The numbers that follow are not calculations or measurements: all are machine-learned estimates of what the specified method would give. Some random noise has been added.

For the first-neighbour pair formed by Br at a site normally held by Se and substitutional vanadium on the Mo site in monolayer MoSe2 (remark: all defects neutral), ML-estimated HSE06 gives the defect-defect binding energy as 1.64 eV.
Question: For As substituting for F as a nearest neighbour of one Se atom in place of a host F atom in CaF2 (Fm-3m), what is the neutral-pair binding energy in ML-estimated HSE06? Answer: 2.65 eV.
In ML-estimated HSE06, the defect binding energy (pair and separate parts all uncharged, positive means bound) associated with a defect pair in rhombohedral LaAlO3 with an extra Ta atom between lattice sites next to one Si atom in place of a host Al atom is 0.3 eV.
Turning to substitutional Mn on the Si site directly beside F at a site normally held by O in ZrSiO4 (I41/amd), the ML-estimated HSE06 complex binding energy (sum of the two neutral formation energies minus that of the neutral pair) amounts to about 4.5 eV.
In this work, the defect-pair binding energy (all species neutral, positive for attraction) for a single C interstitial in the first coordination shell of a single O interstitial in rutile TiO2 at the ML-estimated HSE06 level is 2.1 eV.
